In place of calculations or measurements, all entries below give a machine-learned model's estimate of what the named method would yield. Some random noise has been added.

The interfacial segregation energy (energy at the preferred interface site, taking the semiconductor interior as zero) that estimated r2SCAN assigns to one Bi atom in place of a host Si atom located at the Si(111)/Ti3Pt5 boundary (remark: an idealized interface) is about -0.9 eV.
Estimated r2SCAN predicts the best-site segregation energy (interface minus semiconductor interior) for a single Nb interstitial where Cd (hcp) meets Ge(001) (remark: an idealized interface) to be -1.95 eV.
In the case of interstitial H at an interface site in the LaGe (relaxed from COD 7222537)/Si(001) stack (remark: an idealized interface), the segregation energy per atom (most stable interface position minus a position inside the semiconductor) from estimated r2SCAN is -2.4 eV.
Entry for an interstitial B atom at the Si(001) face beneath a layer of Sn (remark: an idealized interface): estimated r2SCAN segregation energy (energy change on moving the dopant from inside the semiconductor to its most stable interface site) = -2.1 eV.
Within the estimated r2SCAN approximation, the interfacial dopant segregation energy for interstitial Cr at the junction of Hf3Si2 and Si(111) (remark: an idealized interface) takes the value -2.2 eV.
Estimated r2SCAN dopant segregation energy (positive if the dopant prefers the semiconductor interior to every interface site) for substitutional In on the Si site at the SiGe(110) face beneath a layer of CuAl (relaxed from COD 9017528) (remark: an idealized interface): -1.2 eV.
